These calculated values have been blurred a little, so none is exact

Formula & Symmetry & Case & Method & Remark & Result \\
\hline
ferroelectric orthorhombic HfO$_{2}$ & - & C–C defect pair (CO–CO) & approximate HSE06 & the host may rearrange around C_O–C_O(+8); C_O–C_O(+8) may not be converged; the host may rearrange around C_O–C_O(+6); C_O–C_O(+6) may not be converged; a level of C_O–C_O may be missing & (8+/6+) level relative to the valence band maximum 1.79 eV \\
monoclinic Ga$_{2}$O$_{3}$ & - & In–vacancy defect pair (InGa–VO) & approximate HSE06 & - & E$_{b}$ (energy released on pairing) for $\mathrm{In_{Ga}}^{×}$ + $\mathrm{v_{O}}^{••}$ ⇌ ($\mathrm{In_{Ga}}$–$\mathrm{v_{O}}$)$^{••}$ -0.3 eV \\
α-Al$_{2}$O$_{3}$ & R$\bar{3}$c & Zn–Zn defect pair (ZnAl–ZnAl) & approximate HSE06 & - & E$_{b}$ (energy released on pairing) for $\mathrm{Zn_{Al}}$′ + $\mathrm{Zn_{Al}}$′ ⇌ ($\mathrm{Zn_{Al}}$–$\mathrm{Zn_{Al}}$)′′ -0.14 eV \\
GaN & - & $\mathrm{B_{i}}$ migration, q = +1 & approximate HSE06 & - & 2D migration barrier in the (0 0 1) plane 0.95 eV \\
low quartz (SiO$_{2}$) & - & Hf–F defect pair ($\mathrm{Hf_{Si}}$–$\mathrm{F_{i}}$) & approximate HSE06 & the host may rearrange around Hf_Si–F_i(0); Hf_Si–F_i can rearrange into a lower defect & acceptor ionization energy (0/1−) 2.07 eV \\
beta-Si$_{3}$N$_{4}$ & - & C–O defect pair (CSi–ON) & approximate HSE06 & some electrons of C_Si–O_N(-3) may be the host's own; C_Si–O_N(-7) can rearrange into a lower defect; the host may rearrange around C_Si–O_N(-7); C_Si–O_N(-7) may not be converged; some electrons of C_Si–O_N(-7) may be the host's own & (3−/7−) level relative to the valence band maximum 5.86 eV \\